A fitted model's guesses for possibly hypothetical materials (not calculations):

Calculations on H$_{14}$N$_{16}$Se$_6$ [P2/c] with ML-r2SCAN+rVV10 shifted to the HSE06 gap yield a theoretical maximum power conversion efficiency of a 0.5 μm thick solar cell from direct absorption of 4.6 %.

With ML-r2SCAN shifted to the HSE06 gap, we obtain for In6SnBi6Se12S8 [P-1] a theoretical maximum power conversion efficiency of a 0.5 μm thick solar cell from direct absorption of 22.8 %.

With ML-r2SCAN+rVV10 shifted to the HSE06 gap, we obtain for Ag$_5$BiS$_4$ [Immm] a theoretical maximum power conversion efficiency of a 0.5 μm thick solar cell from direct absorption of 18.0 %.

With ML-r2SCAN+U shifted to the HSE06 gap, we obtain for Cl$_{18}$In$_6$Tl$_2$V [R$\bar{3}$] a theoretical maximum power conversion efficiency of a 0.5 μm thick solar cell from direct absorption of 6.5 %.